Pb2CdO2ICl in Cm
functional: ML-r2SCAN shifted to the HSE06 gap + spin-orbit coupling
limiting efficiency of a 0.5-micrometre-thick solar cell based on the direct absorption spectrum: 4.2 %

Tl2CeI6 in R-3
functional: ML-r2SCAN+rVV10
maximum local moment m_max: 0.84 μ_B

Cs6CuAg3Ge4 in Cm
functional: ML-r²SCAN
density of states effective mass of holes: 3.25 m0

Cs14NbI3Br15 in Fmm2
functional: ML-r2SCAN+rVV10 shifted to the HSE06 gap
predicted optical absorption onset relative to Eg: 1.676 eV

PbHfSi2O7 in C2, 300 K
functional: ML-r²SCAN
median lifetime of heat-carrying phonons: 2.46 ps

Zr6Ga2B in P4/mmm
functional: ML-r²SCAN
compressional wave velocity: 5.41 km s⁻¹

Tl3Pd8Co2S8 in I4/mmm
functional: ML-r²SCAN
Fermi-level density of states: 0.372 per eV per atom

Li2AlTl2Fe3Cl16 in P422
functional: ML-r2SCAN+rVV10
electron effective mass mn* (density of states): 14.5 m0

LaMg2Co3O8 in Cm
functional: ML-r2SCAN+U and HSE06
max. polar LO freq.: 740 1/cm

Pb3Zn3(SeO6)(VO4)2 in P321
functional: ML-r²SCAN
highest longitudinal piezoelectric charge constant d: 10.4 pC/N

LaCu4 in I4/m
functional: ML-r²SCAN
spectral width of the hyperbolic regime: 0.000 eV

BaCaZnN2 in Cm
functional: ML-r²SCAN
universal anisotropy index (5G_V/GR + KV/KR − 6): 1.19